# A fitted model's guesses for possibly hypothetical materials (not first-principles results)

When an amorphous SiO2/HfO2 stack with an oxide layer whose cations are 75% strontium and 25% cesium is calculated with ML-r2SCAN (remark: a learned potential made the glass; this method failed a lab check; the HfO2 is largely crystalline), the shift in threshold voltage is -1.44 V. We ran ML-r2SCAN on an amorphous SiO2/HfO2 stack with an oxide layer whose cations are 50% polonium and 50% strontium (remark: a learned potential made the glass; this method failed a lab check; the HfO2 is largely crystalline) and found that its shift in threshold voltage is -1.09 V. We ran ML-r2SCAN on an amorphous SiO2/HfO2 stack with an oxide layer whose cations are 75% cerium and 25% samarium (remark: a learned potential made the glass; this method failed a lab check; the HfO2 is largely crystalline) and found that its shift in threshold voltage is -0.48 V. We ran ML-r2SCAN on amorphous SiO2/HfO2 with an oxide layer of 75% Pa and 25% Lu (remark: a learned potential made the glass; this method failed a lab check; the HfO2 is largely crystalline) and found that its shift in threshold voltage is -0.11 V. When a-SiO2/a-HfO2 (Ta oxide layer, 10.9×10¹⁴ cations cm⁻²) is calculated with ML-r2SCAN (remark: a learned potential made the glass; this method failed a lab check; the HfO2 is largely crystalline), the shift in threshold voltage is -0.22 V. We ran ML-r2SCAN on an amorphous SiO2/HfO2 stack with an oxide layer whose cations are 75% boron and 25% yttrium (remark: a learned potential made the glass; this method failed a lab check; the HfO2 is largely crystalline) and found that its shift in threshold voltage is -0.23 V. When an amorphous SiO2/HfO2 stack with an oxide layer whose cations are 50% niobium and 50% scandium is calculated with ML-r2SCAN (remark: a learned potential made the glass; this method failed a lab check; the HfO2 is largely crystalline), the shift in threshold voltage is -0.11 V. We ran ML-r2SCAN on an amorphous SiO2/HfO2 stack with an oxide layer whose cations are 75% silver and 25% bismuth (remark: a learned potential made the glass; this method failed a lab check; the HfO2 is largely crystalline) and found that its shift in threshold voltage is -0.91 V. We ran ML-r2SCAN on an amorphous SiO2/HfO2 stack with an oxide layer whose cations are 75% gadolinium and 25% sodium (remark: a learned potential made the glass; this method failed a lab check; the HfO2 is largely crystalline) and found that its shift in threshold voltage is -0.85 V. When an amorphous SiO2/HfO2 stack with an oxide layer whose cations are 75% lutetium and 25% polonium is calculated with ML-r2SCAN (remark: a learned potential made the glass; this method failed a lab check; the HfO2 is largely crystalline), the shift in threshold voltage is -0.61 V. When an amorphous SiO2/HfO2 stack with an oxide layer whose cations are 50% aluminum and 50% phosphorus is calculated with ML-r2SCAN (remark: a learned potential made the glass; this method failed a lab check; the HfO2 is largely crystalline), the shift in threshold voltage is -0.10 V. We ran ML-r2SCAN on amorphous SiO2/HfO2 with an oxide layer of 50% Rb and 50% Ta (remark: a learned potential made the glass; this method failed a lab check; the HfO2 is largely crystalline) and found that its shift in threshold voltage is -1.18 V. We ran ML-r2SCAN on an amorphous SiO2/HfO2 stack with an oxide layer whose cations are 50% magnesium and 50% tantalum (remark: a learned potential made the glass; this method failed a lab check; the HfO2 is largely crystalline) and found that its shift in threshold voltage is -0.16 V. We ran ML-r2SCAN on the amorphous SiO2/HfO2 interface with 3.6×10¹⁴ cations per cm² (50% La, 50% Zr) added as an oxide layer (remark: a learned potential made the glass; this method failed a lab check; the HfO2 is largely crystalline) and found that its shift in threshold voltage is -0.40 V. We ran ML-r2SCAN on an amorphous SiO2/HfO2 stack with an oxide layer whose cations are 75% samarium and 25% dysprosium (remark: a learned potential made the glass; this method failed a lab check; the HfO2 is largely crystalline) and found that its shift in threshold voltage is -0.47 V. We ran ML-r2SCAN on an amorphous SiO2/HfO2 stack with an oxide layer whose cations are 50% sodium and 50% tantalum (remark: a learned potential made the glass; this method failed a lab check; the HfO2 is largely crystalline) and found that its shift in threshold voltage is -0.98 V.